These calculated values have been blurred a little, so none is exact

bixbyite Y2O3, Si atom at an interstitial site in the 0 charge state | approximate HSE06 | migration enthalpy (in all three dimensions) 1.9 eV
diamond cubic Si, Sn occupying one Si site immediately neighbouring Zn on the Si sublattice | approximate HSE06 | transition level above valence band (-1/-2) 0.62 eV
wurtzite ZnO (space group P63mc), Li occupying one Zn site and one Si atom in place of a host Zn atom side by side | approximate HSE06 (remark: a level of Li_Zn(0) may be missing; Li_Zn probably holds its hole too weakly here) | binding energy for all-neutral constituents 3.55 eV
Hf0.5Zr0.5O2 in hafnia's polar orthorhombic form, with Hf and Zr in alternate (001) planes, nearest-neighbour pair of W occupying one Hf site and the La-on-Zr substitution | approximate HSE06 (remark: some electrons of La_Zr–W_Hf(-4) may be the host's own) | -3/-4 thermodynamic level below the CBM 0.7 eV
BAs (space group F-43m), Te_As + V_As complex carrying total charge -2, zinc-blende | approximate HSE06 (remark: In r2SCAN the search met a form with two or more host atoms on other elements' sites, 8.0 eV under the path's top; The r2SCAN search in 64 sites also met a path whose top is at only about 7.8 eV; The program warned of excitonic_instability at the lowest form or on the highest hop, so an electronic state may not be the lowest) | activation energy for migration (in all three dimensions) 8.8 eV
cubic CdTe, Ga substituting for Cd paired with interstitial H | approximate HSE06 | binding energy for E_F pinned at the conduction band's bottom 0.88 eV
beta-Ga2O3, Zr at a site normally held by Ga next to substitutional Hf on the Ga site | approximate HSE06 | complex binding energy with E_F at the host's own trapped hole's level -0.24 eV
baddeleyite-type HfO2, La_Hf-W_Hf complex | approximate HSE06 | binding energy for all-neutral constituents 3.07 eV
α-Al2O3, nearest-neighbor pair of Ca substituting for Al and C at an Al site | approximate HSE06 (remark: the host may rearrange around C_Al–Ca_Al(+2)) | energy of the +2/+1 transition above the valence band top 0.89 eV
bixbyite In2O3, C_O substitution paired with Mg at an In site | approximate HSE06 (remark: C_O–Mg_In(+3) has rearranged away from the named sites; at or just beyond a band edge in HSE06) | +3/0 thermodynamic level (from VBM) 2.89 eV
α-quartz SiO2, C_O-F_i complex | approximate HSE06 (remark: C_O–F_i(-3) can rearrange into a lower defect; C_O–F_i(-3) may not be converged; C_O–F_i can rearrange into a lower defect; F_i can rearrange into a lower defect) | binding energy of the complex formed via C_O(-2) + F_i(-1) → C_O–F_i(-3) -1.01 eV
YOF (space group R-3m), migration of interstitial Ga, rhombohedral, charge +1 | approximate r2SCAN | migration barrier (within the (0 0 1) plane) 1.81 eV
hexagonal La2O3, Ge on the La sublattice in the first coordination shell of a single Al atom replacing La | approximate HSE06 | association energy for Al_La(0) + Ge_La(-1) → Al_La–Ge_La(-1) 0.15 eV
TaN (space group P-6m2), O migration by the vacancy mechanism, WC-type, on N's site, paired with a vacancy of N | approximate r2SCAN | hopping barrier for long-range diffusion (within the (0 0 1) plane) 4.03 eV
BN (space group F-43m), C_N with a neighbouring V_N [0], zinc-blende | approximate r2SCAN | diffusion barrier (in all three dimensions) 7.02 eV
α-quartz GeO2 (space group P3121), Y on the Ge site beside Si in place of one Ge atom | approximate HSE06 (remark: Si_Ge–Y_Ge can rearrange into a lower defect; the host may rearrange around Si_Ge–Y_Ge(+2); Y_Ge can rearrange into a lower defect; the host may rearrange around Y_Ge(+2); a lower state of Y_Ge(+2) may be missing) | binding energy (positive if they attract) (Fermi level at the host's own trapped hole's level) -0.23 eV
wurtzite GaN (space group P63mc), Si occupying one Ga site directly beside Ca at a site normally held by Ga | approximate HSE06 | energy of the +1/0 transition above the valence band top 0.51 eV
zircon, ZrSiO4, Cu interstitial, q = +2, unpaired electrons: 1 | approximate r2SCAN | hopping barrier for long-range diffusion (along [0 0 1]) 0.17 eV
rock-salt MgO, first-neighbour pair formed by the H_i defect and B on the Mg sublattice | approximate HSE06 (remark: at or just beyond a band edge in HSE06) | ε(0/-2) above the valence band maximum 7 eV
zinc-blende InP, first-neighbour pair formed by the H_i defect and S on the P sublattice | approximate HSE06 | binding energy of the pair in charge state +2 -0.5 eV
diamond, Ge-on-C substitution directly beside the C monovacancy | approximate HSE06 | energy lowering upon pairing, Ge_C(0) + v_C(-1) → Ge_C–v_C(-1) 6.37 eV
zircon-type HfSiO4, substitutional silicon on the hafnium sublattice paired with silicon at a hafnium site | approximate HSE06 (remark: Si_Hf–Si_Hf(+4) may not be converged; the host may rearrange around Si_Hf(+2)) | binding energy (attraction positive) for Si_Hf(+2) + Si_Hf(+2) → Si_Hf–Si_Hf(+4) 1.33 eV
4H-SiC, Sc-on-Si substitution immediately neighbouring one C atom in an interstitial position | approximate HSE06 | pair binding energy at total charge -2 0.55 eV
ZnTe (space group F-43m), vacancy-mediated gallium diffusion, zinc-blende, on Zn's site, paired with a vacancy of Zn, charge -1 | approximate HSE06 | rate-limiting migration barrier (in all three dimensions) 1.33 eV
monoclinic ZrO2 (space group P21/c), Ta_Zr-O_i pair | approximate HSE06 | fixed-charge binding energy for Ta_Zr(+1) + O_i(-2) → Ta_Zr–O_i(-1) 0.2 eV
BeO, H(i)(+1), wurtzite | approximate HSE06 | energy barrier for diffusion (excluding formation) (within the (0 0 1) plane) 0.72 eV
germanium, As substituting for Ge paired with a vacant Ge site | approximate HSE06 | binding energy (positive if they attract) (As_Ge(+1) + v_Ge(-3) → As_Ge–v_Ge(-2)) 1.36 eV
wurtzite AlN, 1NN complex of a single Sc atom replacing Al with substitutional Ca on the Al site | approximate HSE06 | binding energy (attraction positive) for Ca_Al(-1) + Sc_Al(0) → Ca_Al–Sc_Al(-1) -0.29 eV
β-Si3N4 (space group P63/m), one C atom in place of a host Si atom and substitutional C on the Si site side by side | approximate HSE06 | depth of the +1/0 level below the CBM 4.86 eV